Approximate values from a learned model for known or invented materials (not first-principles results).

With ML-r2SCAN meta-GGA, we obtain for monoclinic SrBeNiO3 (space group C2/c, monoclinic) (temperature: 300) a mean κ_lat at 300 K with no phonon–isotope scattering (r2SCAN phonon BTE) of 5.0 W m⁻¹ K⁻¹.

Calculations on monoclinic BaIn2As2 (space group P2_1/c, monoclinic) (at 300 K) with ML-r²SCAN+rVV10 yield a monoisotopic lattice thermal conductivity of 1.78 W m⁻¹ K⁻¹.

Calculations on monoclinic BaGa2O4 (space group P2_1/c, monoclinic) with ML-r2SCAN meta-GGA yield a mean κ_lat at 300 K with no phonon–isotope scattering (r2SCAN phonon BTE) of 1.46 W m⁻¹ K⁻¹.

With ML-r2SCAN meta-GGA, we obtain for tetragonal ZnBe4Se5 (space group I-4, tetragonal) (temperature: 300) a mean κ_lat at 300 K with no phonon–isotope scattering (r2SCAN phonon BTE) of 31.7 W m⁻¹ K⁻¹.

With ML-r²SCAN+rVV10, we obtain for rhombohedral BSiSe (space group R-3m, rhombohedral) (at 300 K) a monoisotopic lattice thermal conductivity of 87 W m⁻¹ K⁻¹.

With ML-r²SCAN+U, we obtain for monoclinic Co3(AsO4)2 (space group P2_1/c, monoclinic) (at 300 K) a monoisotopic lattice thermal conductivity of 4.5 W m⁻¹ K⁻¹.

Calculations on tetragonal Sr3Ca3SnS8 (space group P4_2/nbc, tetragonal) (at 300 K) with ML-r²SCAN+rVV10 yield a monoisotopic lattice thermal conductivity of 4.4 W m⁻¹ K⁻¹.

Calculations on orthorhombic ZnAlSbTe (space group Pmn2_1, orthorhombic) (temperature: 300) with ML-r2SCAN meta-GGA yield a mean κ_lat at 300 K with no phonon–isotope scattering (r2SCAN phonon BTE) of 15.6 W m⁻¹ K⁻¹.